Machine-learning estimates, not calculations

* fcc Al(111)/antifluorite Ir2P(110) junction: ML-predicted r2SCAN+rVV10 work of separation 3.6 J/m²